ML-DFT (r2SCAN) predicts that Y17S15 (Pm-3m) has a hydrostatic bulk modulus of 90 GPa. ML-r2SCAN+U gives Cs4MnV2As2O10 (P21) a hydrostatic bulk modulus of 29 GPa. ML-DFT (r2SCAN) gives Sc2Pd3Si5 (Ibam) a hydrostatic bulk modulus of 137 GPa. ML-DFT (r2SCAN) gives Zr4Nb3CrPt3W (Cm) a hydrostatic bulk modulus of 173 GPa. ML-DFT (r2SCAN) gives Sc6C3As (P21/m) a hydrostatic bulk modulus of 106 GPa. ML-DFT (r2SCAN) gives Ir2ZnSn2 (Immm) a hydrostatic bulk modulus of 159 GPa. ML-r2SCAN+rVV10 gives AlZn2Ga2Ag9Hg (Pmc21) a hydrostatic bulk modulus of 96 GPa. ML-DFT (r2SCAN) gives ZrMg4Cu (F-43m) a hydrostatic bulk modulus of 62 GPa. ML-r2SCAN+rVV10 predicts that Zn3Sn6Pb2S11 (R3m) has a hydrostatic bulk modulus of 46 GPa. ML-DFT (r2SCAN) predicts that Nb5Al5Co2 (P1) has a hydrostatic bulk modulus of 161 GPa. ML-DFT (r2SCAN) predicts that Pd3In (R-3c) has a hydrostatic bulk modulus of 153 GPa. ML-DFT (r2SCAN) predicts that Mg2Pd3Sb (R-3m) has a hydrostatic bulk modulus of 111 GPa.